Output of a DFT surrogate for real and hypothetical materials (not simulated directly)

With ML-r2SCAN + SOC, we obtain for YWN3 (#15) a valence spin splitting coefficient α of 0.0000 eV Å.
Calculations on LiAg2Cl3 (Pmmn) with ML-r2SCAN + SOC yield a valence spin splitting coefficient α of 0.0000 eV Å.
With ML-r2SCAN + SOC, we obtain for CsLaGeS4 (#11) a valence spin splitting coefficient α of 0.0000 eV Å.
With ML-r2SCAN + SOC, we obtain for Li2ZnSn2S6 (Ibam) a valence spin splitting coefficient α of 0.0000 eV Å.
Calculations on Ra2Fe2O5 (#12) with ML-r2SCAN + SOC yield a valence spin splitting coefficient α of 0.0000 eV Å.
With ML-r2SCAN + SOC, we obtain for SrHgTe2 (#31) a valence spin splitting coefficient α of 0.5294 eV Å.
Calculations on C4H10CdCl8O6 (P-1) with ML-r2SCAN + SOC yield a valence spin splitting coefficient α of 0.0000 eV Å.
With ML-r2SCAN + SOC, we obtain for Zr4ON3F5 (P21/c) a valence spin splitting coefficient α of 0.0000 eV Å.